Estimates for ideal, clean interfaces

When cubic hafnium dodecaboride (110) on a titanium disilicide (010) [Cmcm] substrate is calculated with surrogate r2SCAN+rVV10, the work of interfacial separation is 4.25 J/m².
When rhombohedral nickel subsulfide (21-31) on a rhombohedral RbHoSe2 (10-14) substrate is calculated with surrogate r2SCAN+rVV10 (remark: this method failed a lab check: work of separation), the work of interfacial separation is 0.75 J/m².